Estimates, from a fitted model

# ML-estimated elastic constant C44 [gigapascals]; ML-estimated point of fusion [kelvin]; ML-estimated rigidity modulus [gigapascals]; ML-estimated formation enthalpy [eV/atom]; ML-estimated Debye characteristic temperature [K]
In2NiO4 is 73, 2000, 60, -1.71, 409
RbPdBr3 is 8, 720, 6.8, -1.11, 133
K7NbGaAs5 is 7.6, 1000, 9.9, -0.61, 188
FeSn0.2Pd0.8Ru2 is 120, 1700, 94, -0.03, 374
Ge0.74C0.26 is 80, 1200, 78, 0.23, 465